Estimated by a model fitted to DFT

crystal	functional	remark	work of separation [J/m²]
Pm-3m TiRe(110) deposited on Cmcm Fe3Al2Si4(010)	ML-predicted r2SCAN+rVV10	-	4.21
Cmcm NiB(010) on Pm-3n V3Sb(110)	ML-predicted r2SCAN+rVV10	-	4.25
C54-structured TiSi2(010) covered by Ba(110)	ML-predicted r2SCAN+rVV10	this method has passed no lab check, and failed one on pairs that react	1.99
Cmc21 MoP2(010) deposited on Fm-3m Co(100)	ML-predicted r2SCAN+rVV10	-	3.02
Pnma IrGe(011) deposited on R-3m Bi2Se3(0001)	ML-predicted r2SCAN+rVV10	this method failed a lab check: work of separation	0.6
P213 PdGa(100) on Fm-3m KF(100)	ML-predicted r2SCAN+rVV10	this method failed a lab check: work of separation	0.39
Im-3m Ta(110) deposited on R-3m Sr3V2O8(0001)	ML-predicted r2SCAN+rVV10	this method failed a lab check: work of separation	1.17
P-3m1 CaZn2As2(10-11) on P-3m1 La2O2S(01-11)	ML-predicted r2SCAN+rVV10	-	1.17
Pmmn CuTe(001) deposited on Pnna BiNbO4(110)	ML-predicted r2SCAN+rVV10	this method failed a lab check: work of separation	0.28
P6/mmm ThNi2(10-11) deposited on Fm-3m Au(111)	ML-predicted r2SCAN+rVV10	-	2.88
I4/mmm SrGa4(112) on Fm-3m BaO(100)	ML-predicted r2SCAN+rVV10	this method failed a lab check: work of separation	0.69
P63/mmc Ho(0001) deposited on Cmcm NiB(111)	ML-predicted r2SCAN+rVV10	-	3.68
Fm-3m Cs2GeF6(111) on Pmn21 Cu3AsS4(010)	ML-predicted r2SCAN+rVV10	-	0.17
Fm-3m RbH(110) deposited on P-62m SrAs(10-10)	ML-predicted r2SCAN+rVV10	-	0.79
Pm-3m ErMg(100) deposited on P4/mmm NbRu(101)	ML-predicted r2SCAN+rVV10	-	3.22
P-6m2 MoP(0001) deposited on Pm-3m KMgF3(100)	ML-predicted r2SCAN+rVV10	this method failed a lab check: work of separation	1.12